Machine-learning estimates, not calculations

1. bulk 2H-MoS2, H interstitial, q = -1: ML-predicted r2SCAN long-range migration barrier 0.77 eV
2. Si, substitutional Bi impurity complexed with a substitutional vanadium impurity: ML-HSE (remark: shallow levels aren't counted) charge-state transition level (1+/0) referenced to the VBM 0.41 eV
3. wurtzite ZnO, 1NN complex of the O vacancy with Ca substituting for Zn: estimated HSE06 (remark: shallow levels aren't counted) ε(+2/0) measured down from the conduction band edge 0.81 eV
4. bixbyite In2O3 in Ia-3, complex of S in place of one O atom and S on the O site: ML-predicted HSE06 complex binding energy for total charge +4 -0.2 eV
5. wurtzite AlN in P63mc, As_N-Li_Al pair: ML-HSE06 stabilization energy of the pair in As_N(0) + Li_Al(-2) → As_N–Li_Al(-2) 0.43 eV
6. polar orthorhombic HfO2 in Pca21, Fe interstitial beside a Cr_i interstitial: surrogate HSE06 energy released by the reaction Cr_i(+4) + Fe_i(+3) → Cr_i–Fe_i(+7) -1.89 eV
7. SrTiO3, I atom at an interstitial site [-1], tetragonal: ML-r2SCAN migration enthalpy 1.25 eV
8. CuAu-type InGaAs2, Mo_In-V_As complex, an ordered alloy: ML-HSE06 binding energy (positive if they attract) (Mo_In(0) + v_As(+1) → Mo_In–v_As(+1)) 0.31 eV